# A fitted model's guesses for real and hypothetical materials (not calculations)

ML-r2SCAN with HSE06's shift gives melt-quenched amorphous Al₀.₇W₀.₂₂Y₀.₀₈O₁.₈₃ (remark: a learned potential made the glass; this method failed a lab check) a predicted band gap energy by the Tauc method of 4.37 eV.

ML-r2SCAN and r2SCAN+rVV10 gives CsTaOBr4 (space group C2221) a static dielectric constant κ of 7.8.

an ML model of the study of adsorption in HSE06 (starting from r2SCAN+rVV10's structures) predicts that the (102) surface of Zn17Sn3PdSeO18 (space group P21/m) has a S adsorption energy (HSE06) of 0.00 eV.

ML-r2SCAN+rVV10 gives La(111) on VC(110) (rock salt structure) (remark: this method failed a lab check) a work of separation of 3.88 J m-2.

ML-DFT-r2SCAN gives monoclinic Dy₅Si₂LuO₁₃ (space group P2₁/m) a ΔHf of -3.73 eV/atom.

ML-r2SCAN+rVV10 predicts that a stack of two ThNbTe₄ monolayers (remark: this method failed a lab check) has a work of separation of 0.327 J m-2.

ML-r2SCAN+rVV10 predicts that a 4H SiC(10-10)/Al₄C₃(0001) junction (remark: this method failed a lab check) has a work of separation of 1.68 J m-2.

ML-r2SCAN with hybrid band edges gives amorphous Al0.8Ca0.2O1.4 on GaP (remark: a learned potential made the glass; this method failed a lab check) a CBO (insulator − the semiconductor) of 1.75 eV.

ML-DFT-r2SCAN predicts that trigonal LiPrMgCu₄P₄(10-10) (space group P-3m1) has a surface formation energy of 0.93 J m-2.

ML-DFT-r2SCAN gives trigonal TiNiSb₂(01-12) (space group P-3m1) a vacuum work function of 4.57 eV.

ML-r2SCAN+rVV10 predicts that melt-quenched amorphous zirconium calcium oxynitride (Ca/(Zr+Ca) = 0.36, N/(N+O) = 0.67) (remark: a learned potential made the glass) has a density ρ of 4.56 g/cm^3.

ML-r2SCAN+rVV10 predicts that cubic CsAlGeO₄(110) (space group P2₁3) has an ionisation energy of 5.26 eV.

an ML model of the study of adsorption in HSE06+D4 (starting from r2SCAN's structures) predicts that orthorhombic LaY₃Bi₄(221) (space group Cmmm) has a ΔE_ads of H (HSE06-D4) of 0.56 eV.

ML-DFT-r2SCAN predicts that Cd4CuS5 (space group R3m) has a direction-averaged phonon thermal conductivity of the isotopically pure crystal at 300 K from the Boltzmann transport equation with r2SCAN of 4.4 W/m·K.

ML-r2SCAN+rVV10 predicts that the (20-1) surface of GaSc2S3 (space group C2/m) has an ionisation energy of 4.81 eV.

ML-r2SCAN+rVV10 gives a stack of two GeNbS monolayers (remark: this method failed a lab check) a work of separation of 0.427 J m-2.

ML-r2SCAN+rVV10 with HSE06 band edges predicts that Cd(0001) on CuAlO2(01−12) (delafossite structure) has a φBn of 1.32 eV.

an ML model of the study of adsorption in HSE06 (starting from r2SCAN's structures) predicts that perovskite YRuO₃(121) has a ΔE_ads(NH₃) at the HSE06 level of -1.57 eV.

ML-DFT-HSE06 gives hexagonal KPbIO₆(0001) (space group P6₃22) (from the bulk band edges) an ionisation energy of 6.50 eV.

ML-DFT-r2SCAN gives Lu₃Nb on an amorphous HfSiO₄ substrate, with 7 interfacial O atoms per nm² (remark: a learned potential made the glass) a rigid work of separation of 2.79 J m-2.

ML-r2SCAN+rVV10 with HSE06 band edges predicts that R-3 ZnTiO3(0001) on Cmc21 Na2S3(010) has a VBO (film − the substrate) of -1.85 eV.

ML-DFT-r2SCAN gives Cd3O2F2 (space group P21/c) a B0 of 109 GPa.

ML-DFT-r2SCAN gives trigonal BaIn₉Pd₁₃Se₃ (space group P3m1) a modulus of elasticity in shear of 25.4 GPa.

ML-DFT-r2SCAN predicts that monoclinic Li₃Ca₂SbO₆ (space group C2/m) has an optical dielectric constant of 3.26.